Predictions of a model fitted to DFT for known or invented materials (not first-principles results)

ScInGe2As6Pt3 in P1, (201) surface by an ML model of the study of adsorption in HSE06 (starting from r²SCAN's structures) => adsorption energy of S by HSE06 -0.83 eV
orthorhombic CaGa2B2O7 in Cmcm, orthorhombic by ML-r2SCAN => electronic permittivity 2.95
tetragonal VPt6Zn in P4/mmm, tetragonal by ML-r2SCAN => bulk modulus 249 GPa
hexagonal TmGaO3 in P6_3cm, hexagonal by ML-r²SCANh => electronic permittivity 3.71